# Surrogate-model predictions for materials that may not exist (not calculations)

Calculations on intermetallic SnLaTl (space group P-6m2, no. 187) with ML-DFT-r2SCAN yield a Fermi-level density of states of 0.20 per eV per atom.